Rough figures, taken from calculations and perturbed at random.

With the approximate HSE06 (VASP, unrelaxed, k points: 2) functional, the electron Schottky barrier shift Δφ_Bn for the phosphorus impurity occupying silicon site 1 in plane 1, surrounded by 4 Si, at an amorphous Ti₀.₃₃Si₀.₆₇ contact on silicon (sample 3) works out to -0.6 eV.
For the P-on-Si substitution with 1 Ti, 2 Ge and 2 Si neighbours at the a-Ti₀.₆₂(Si,Ge)0.38-on-Si₀.₅Ge₀.₅ contact (layer 2, site 3, sample 2), the electron Schottky barrier shift Δφ_Bn expected from approximate HSE06+SOC is about -0.12 eV.
For Sb for Si in plane 2 (site 4, with 3 Ti and 3 Si as neighbours) at a contact of amorphous Ti0.50Si0.50 on Si, sample 16, we find the approximate r2SCAN (VASP, relaxed) electron Schottky barrier shift Δφ_Bn to be -0.3 eV.
The approximate r2SCAN (VASP, relaxed) functional places the electron Schottky barrier shift Δφ_Bn for wide sample 10 of the a-Ti₀.₅₀(Si,Ge)0.50/Si₀.₅Ge₀.₅ contact stack with P in place of Si in the film (site 16, coordination shell of 3 Ti, 1 Ge and 4 Si) at -0.1 eV.
